These calculated values have been blurred a little, so none is exact

compound  symmetry  case  theory  result
polar orthorhombic hafnium dioxide  Pca2<sub>1</sub>, No. 29  oxygen-site nitrogen adjacent to hafnium-site tantalum  approximate HSE06 hybrid DFT  binding energy (positive if they attract) (N_O(+2) + Ta_Hf(+1) → N_O–Ta_Hf(+3)) -0.57 eV
β-gallia  -  gallium-site hafnium adjacent to gallium-site magnesium  approximate HSE06 hybrid DFT  binding energy (positive if they attract) (between neutral defects) 3.57 eV